Formula & Space group & System & Method & Result \\
\hline
Mg16Te11Se5 & P-1 & temperature: 300 & ML-r²SCAN & isotopically pure average lattice thermal conductivity at 300 K (r2SCAN, BTE) 2.21 W/mK \\
LaCdInGe6Se13 & P6322 & - & ML-r2SCAN+rVV10 & isotopically pure average lattice thermal conductivity at 300 K (r2SCAN, BTE) 0.81 W/mK \\
rhombohedral SbB₃S₆ & R3 & - & ML-r2SCAN+rVV10 & isotopically pure average lattice thermal conductivity at 300 K (r2SCAN, BTE) 3.8 W/mK \\
rhombohedral YGaPo₂ & R-3m & absolute temperature 300 K & ML-r2SCAN+rVV10 & lattice thermal conductivity κ_pure of isotopically pure material 1.36 W/mK \\
orthorhombic LiLa₂HO₃ & Immm & absolute temperature 300 K & ML-r²SCAN & lattice thermal conductivity κ_pure of isotopically pure material 5.0 W/mK \\
cubic V₄SiO₈ & F-43m & temperature: 300 & ML-r²SCAN & isotopically pure average lattice thermal conductivity at 300 K (r2SCAN, BTE) 21.6 W/mK \\
rhombohedral MgScAlO₄ & R3m & absolute temperature 300 K & ML-r²SCAN & lattice thermal conductivity κ_pure of isotopically pure material 23.3 W/mK \\
monoclinic KYCdTe₃ & C2/m & - & ML-r2SCAN+rVV10 & isotopically pure average lattice thermal conductivity at 300 K (r2SCAN, BTE) 0.98 W/mK \\
monoclinic Sr₂MgAsN & P2₁/m & absolute temperature 300 K & ML-r²SCAN & lattice thermal conductivity κ_pure of isotopically pure material 3.7 W/mK \\
monoclinic Sr₂GdBr₇ & P2₁/c & absolute temperature 300 K & ML-r2SCAN+rVV10 & lattice thermal conductivity κ_pure of isotopically pure material 0.46 W/mK \\
trigonal ZnAl₂S₄ & P-3m1 & - & ML-r2SCAN+rVV10 & isotopically pure average lattice thermal conductivity at 300 K (r2SCAN, BTE) 8.3 W/mK \\
tetragonal CoIn₂Te₄ & I-42m & - & ML-r2SCAN+rVV10 & isotopically pure average lattice thermal conductivity at 300 K (r2SCAN, BTE) 4.5 W/mK \\